Estimates for ideal, clean interfaces

Within ML-r2SCAN+rVV10, Sr(001) on RhSi(110) (FeSi structure) (remark: this method has passed no lab check, and failed one on pairs that react) is found to have a reversible work per unit area to separate the interface into two free surfaces of 2.03 J/m².
Within ML-r2SCAN+rVV10, P63/mmc Re(10-10) on C2/m TaSb2(001) is found to have a work per unit area to separate the interface into two free surfaces of 4 J/m².
Within ML-r2SCAN+rVV10, P21 HfZrO4(001) [ferroelectric hafnia (100)] on R-3c AlF3(01-12) is found to have a work per unit area to separate the interface into two free surfaces of 1.75 J/m².
Pm-3m LaCd(110) on I-42d CuGaS2(101) was studied in ML-r2SCAN+rVV10 (remark: this method failed a lab check: work of separation), where its work per unit area to separate the interface into two free surfaces equals 1.81 J/m².
Within ML-r2SCAN+rVV10, a film of CoB(110) on GaAs(100) (remark: this method failed a lab check: work of separation) is found to have a work per unit area to separate the interface into two free surfaces of 2.54 J/m².
Pm-3n Mo3Ga(110) on F-43m SiGe(110) was studied in ML-r2SCAN+rVV10 (remark: this method failed a lab check: work of separation), where its work per unit area to separate the interface into two free surfaces equals 3.89 J/m².
Within ML-r2SCAN+rVV10, the CaTiO$_{3}$(001)/Ba(110) interface (remark: this method failed a lab check: a work of adhesion's change between two substrates) is found to have a reversible work per unit area to separate the interface into two free surfaces of 1.13 J/m².
a film of AgCl(100) on KBrO$_{3}$(11$\bar{2}$0) was studied in ML-r2SCAN+rVV10, where its work per unit area to separate the interface into two free surfaces equals 0.44 J/m².
Within ML-r2SCAN+rVV10, a film of Ag$_{2}$F(01$\bar{1}$1) on hexagonal BN(0001) (remark: this method failed a lab check: work of separation) is found to have a work per unit area to separate the interface into two free surfaces of 0.43 J/m².
a film of Na$_{3}$P(0001) on WS$_{2}$(0001) was studied in ML-r2SCAN+rVV10, where its work per unit area to separate the interface into two free surfaces equals 0.49 J/m².
a film of LaMg(100) on Nb$_{3}$Au(100) was studied in ML-r2SCAN+rVV10, where its work per unit area to separate the interface into two free surfaces equals 2.57 J/m².
Within ML-r2SCAN+rVV10, a film of RbTmS$_{2}$(0001) on Si(110) is found to have a work per unit area to separate the interface into two free surfaces of 0.29 J/m².
Within ML-r2SCAN+rVV10, Fm-3m TiC(100) on I4/mcm Co2B(110) is found to have a work per unit area to separate the interface into two free surfaces of 3.53 J/m².
a film of Ta$_{3}$B$_{2}$(110) on SrHBr(001) was studied in ML-r2SCAN+rVV10 (remark: this method failed a lab check: work of separation), where its work per unit area to separate the interface into two free surfaces equals 0.59 J/m².
a film of TiIr$_{3}$(110) on NiAl(110) was studied in ML-r2SCAN+rVV10, where its work per unit area to separate the interface into two free surfaces equals 4.22 J/m².
Within ML-r2SCAN+rVV10, the NaF(001)/Ag(001) interface (remark: this method failed a lab check: a work of adhesion's change between two substrates) is found to have a reversible work per unit area to separate the interface into two free surfaces of 0.35 J/m².